Machine-learning estimates, not calculations

I4/mmm TaNi2(112) deposited on Fm-3m KI(100) by ML-r2SCAN+rVV10 (remark: this method failed a lab check: work of separation) → work of separation 0.55 J/m²
Pm-3m MgPd(111) on Cmc21 ZrGeTe4(010) by ML-r2SCAN+rVV10 (remark: this method failed a lab check: work of separation) → work of separation 1.17 J/m²
I4/mcm W5Si3(110) deposited on P-3m1 ZrSe2(0001) by ML-r2SCAN+rVV10 (remark: this method failed a lab check: work of separation) → work of separation 1.08 J/m²
Sr-terminated SrMoO3(001) (cubic perovskite type)/Sn(100) interface by ML-r2SCAN+rVV10 (remark: this method has passed no lab check, and failed one on pairs that react) → work of separation 0.99 J/m²
C2/c ZrMo2O8(20-1) deposited on R-3m SmSI(0001) by ML-r2SCAN+rVV10 → work of separation 0.28 J/m²
Fm-3m Tl2PtCl6(110) deposited on Pn-3m Ag2O(110) by ML-r2SCAN+rVV10 → work of separation 0.71 J/m²
P4/mmm FeNi(100) deposited on I4_1/amd Mo2N(001) by ML-r2SCAN+rVV10 → work of separation 3.64 J/m²
I4/m Zr5Te4(100) deposited on R32 Ni3S2(01-12) by ML-r2SCAN+rVV10 → work of separation 1.9 J/m²
P4_2/mnm CrO2(100) deposited on Cmcm BaZnOS(110) by ML-r2SCAN+rVV10 (remark: this method failed a lab check: work of separation) → work of separation 1.48 J/m²
Pnma Ni3B(001) deposited on Pmmn Cu3Al(100) by ML-r2SCAN+rVV10 → work of separation 3.91 J/m²
Pm-3m Ni3Si(110) deposited on F-43m SiC(110) by ML-r2SCAN+rVV10 (remark: this method failed a lab check: work of separation) → work of separation 3.94 J/m²
Fd-3m LaRh2(111) deposited on R-3m MgB9N(0001) by ML-r2SCAN+rVV10 (remark: this method failed a lab check: work of separation) → work of separation 3.13 J/m²
Imm2 Cu2SnTe3(121) on Cmc21 Zn2PN3(100) by ML-r2SCAN+rVV10 (remark: this method failed a lab check: work of separation) → work of separation 0.69 J/m²
I4/m Ba2CaWO6(001) on F-43m ZnSe(110) by ML-r2SCAN+rVV10 → work of separation 0.72 J/m²
Fd-3m ScNi2(111) deposited on Cmce Ga(111) by ML-r2SCAN+rVV10 → work of separation 3.4 J/m²
SiO2(0001) (quartz structure)/Ba(110) interface by ML-r2SCAN+rVV10 (remark: this method failed a lab check: a work of adhesion's change between two substrates) → work of separation 0.4 J/m²
Fm-3m Cu(100) deposited on I4/mcm Mo5Ge3(100) by ML-r2SCAN+rVV10 → work of separation 2.56 J/m²
Pnma ZrGe(001) deposited on P-3m1 Ti2O(01-11) by ML-r2SCAN+rVV10 → work of separation 2.62 J/m²
Fd-3m YNi2(111) deposited on C2/c Cu6Sn5(110) by ML-r2SCAN+rVV10 → work of separation 3.03 J/m²
P4/mmm FePt(001) deposited on C2/m CoGe(100) by ML-r2SCAN+rVV10 → work of separation 3.56 J/m²
PtCoO2(01−12) (delafossite type)/Ir(001) interface by ML-r2SCAN+rVV10 (remark: this method has passed no lab check, and failed one on pairs that react) → work of separation 3.09 J/m²
F-43m BeSe(111)A deposited on P-3m1 Ge2As2Te5(0001) by ML-r2SCAN+rVV10 → work of separation 0.3 J/m²
P2_1/m HfSe3(001) deposited on P6_3/mmc Na3Sb(0001) by ML-r2SCAN+rVV10 → work of separation 0.57 J/m²
I4_1/amd Sn(110) deposited on P4/mmm CuAu(101) by ML-r2SCAN+rVV10 → work of separation 1.83 J/m²
R-3 BaSnF6(11-20) deposited on P-3m1 BaMg2Sb2(0001) by ML-r2SCAN+rVV10 → work of separation 0.6 J/m²
Fm-3m VH2(110) deposited on Pm-3m Ti3AlC(110) by ML-r2SCAN+rVV10 → work of separation 4.88 J/m²
P4/mmm TiAl(110) on P6/mmm YSi2(11-20) by ML-r2SCAN+rVV10 → work of separation 2.35 J/m²
I4/mmm Pt2Si(112) deposited on R-3m KTbS2(10-14) by ML-r2SCAN+rVV10 (remark: this method failed a lab check: work of separation) → work of separation 1.07 J/m²
P4_2/mnm IrO2(110) deposited on F-43m CdTe(100) by ML-r2SCAN+rVV10 (remark: this method failed a lab check: work of separation) → work of separation 1.34 J/m²
Pnma Co2Si(101) deposited on F-43m CdS(111)B by ML-r2SCAN+rVV10 (remark: this method failed a lab check: work of separation) → work of separation 1.93 J/m²
Cmcm YGe(001) on F-43m SiGe(110) by ML-r2SCAN+rVV10 (remark: this method failed a lab check: work of separation) → work of separation 1.71 J/m²
P-42_1c Pd4S(110) deposited on Pnma PdGe(101) by ML-r2SCAN+rVV10 → work of separation 3.62 J/m²